Approximate values: calculated results with some random noise added.

With approximate r²SCAN, the transition level ε(0/-) measured from the VBM for Al at the Ga position paired with Li at the Ga position in wurtzite GaN (P63mc) is 0.1 eV.
The transition level ε(0/-) measured from the VBM for B at the Si position in 3C-SiC (F-43m), according to approximate HSE, is about 1.0 eV.
According to approximate HSE, the transition level ε(2-/3-) measured from the VBM for Be at the Si position paired with Sc at the Si position in 4H-SiC (remark: Be_Si–Sc_Si can rearrange into a lower defect) equals about 1.98 eV.
Modelling the In vacancy paired with an interstitial H atom in InGaZnO4 (P2/m, ordered alloy structure) (remark: v_In–H_i(+2) can rearrange into a lower defect; the host may rearrange around v_In–H_i(+2); the host may rearrange around v_In–H_i(+1)) with approximate PBE0, one finds that the transition level ε(2+/+) measured from the VBM is 0.58 eV.
Turning to N at the O position paired with Y at the La position in hexagonal La2O3 (P-3m1) (remark: the host may rearrange around N_O–Y_La(+4); the host may rearrange around N_O–Y_La(+3)), the approximate PBE0 transition level ε(4+/3+) measured from the VBM amounts to about 1.9 eV.
